Surrogate-model predictions

Compound, Symmetry, System, Theory, Result
BeO, P63mc, "Zr_Be bound to a nearest-neighbour Be vacancy carrying total charge -2, wurtzite", ML-predicted HSE06, migration barrier 2.45 eV
tetragonal ZrO2, -, Fe_Zr-V_Zr pair [-3], ML-estimated HSE06, long-range migration barrier 3.04 eV
TiO2, -, "interstitial Ru atom in charge state +3, anatase", surrogate r2SCAN, migration barrier 1.39 eV
Y2O3, -, "S(i) carrying total charge -2, bixbyite", ML-r2SCAN, hopping barrier for long-range diffusion 1.67 eV